Approximate values: calculated results with some random noise added.

Modelling Si in place of Al, Ga or In at the interface of In0.5Al0.5P on In0.5Ga0.5P(001) (1.55×10¹⁴ per cm²) with approximate DFT-HSE06, one finds that the ΔE_seg (In0.5Ga0.5P bulk → interface) is 0.00 eV.
With exchange and correlation described by approximate DFT-HSE06, the segregation energy from bulk Si for Mg substituting for Ge or Si at the Si/Si0.75Ge0.25(001) interface (1.66×10¹⁴ per cm²) (remark: the alloy is an ordered stand-in) is -0.3 eV.
Evaluating the segregation energy from bulk Ge for N in place of Ge or Si at the interface of Si0.5Ge0.5 on Ge(001) (1.55×10¹⁴ per cm²) (remark: another sort of site lies lower; the alloy is an ordered stand-in) with approximate DFT-r2SCAN gives about -0.56 eV.
With exchange and correlation described by approximate DFT-HSE06, the ΔE_seg (GaAs bulk → interface) for the copper interstitial at the interface between AlAs and the GaAs(001) substrate (1.56×10¹⁴ per cm²) is about -0.1 eV.
For a system consisting of the Ge/Si(110) heterostructure with an interfacial Ge or Si atom replaced by Ga (0.8×10¹⁴ per cm²), the approximate DFT-r2SCAN segregation energy from bulk Si is about -0.40 eV.
Using approximate DFT-HSE06, we find that the ΔE_seg (GaN bulk → interface) for Bi_N at the Al0.25Ga0.75N/GaN(0001) interface (2.85×10¹⁴ per cm²) is about 0.00 eV.
If you need the segregation energy from bulk Ge for Na_i at the Ge/Si(110) heterointerface (1.59×10¹⁴ per cm²), approximate DFT-HSE06 gives 0.05 eV.
The entry for Bi_As at the Al0.5Ga0.5As/GaAs(001) interface (0.78×10¹⁴ per cm²) records the approximate DFT-r2SCAN ΔE_seg (Al0.5Ga0.5As bulk → interface) as -0.20 eV.
The entry for Pb substituting for Ge or Si at the Si0.75Ge0.25/Si(001) heterointerface (1.69×10¹⁴ per cm²) (remark: the alloy is an ordered stand-in) records the approximate DFT-r2SCAN ΔE_seg (Si0.75Ge0.25 bulk → interface) as -0.1 eV.
For Na as an interstitial at the interface of Ge on Si(001) (1.69×10¹⁴ per cm²), the segregation energy from bulk Si expected from approximate DFT-r2SCAN is -0.34 eV.
Checked the approximate DFT-HSE06 ΔE_seg (AlAs bulk → interface) for magnesium substituted for aluminum or gallium at the interface between AlAs and the GaAs(001) substrate (1.56×10¹⁴ per cm²) and got about -0.11 eV.
Our approximate DFT-HSE06 estimate of the segregation energy from bulk Si for Al substituting for Ge or Si at the Si/Si0.75Ge0.25(001) interface (1.66×10¹⁴ per cm²) (remark: the alloy is an ordered stand-in) is about -0.2 eV.
Entry for Te in place of As or P at the interface of In0.5Al0.5As on InP(001) (1.43×10¹⁴ per cm²): approximate DFT-HSE06 ΔE_seg (In0.5Al0.5As bulk → interface) = -0.09 eV.
We consider C substituting for Ge or Si at the Si/Si0.75Ge0.25(001) interface (1.66×10¹⁴ per cm²) (remark: the alloy is an ordered stand-in), for which the approximate DFT-HSE06 ΔE_seg (Si0.75Ge0.25 bulk → interface) is -0.01 eV.
We report the approximate DFT-HSE06 segregation energy from bulk Si for H_i at the Ge/Si(001) heterointerface (1.69×10¹⁴ per cm²) as -0.02 eV.
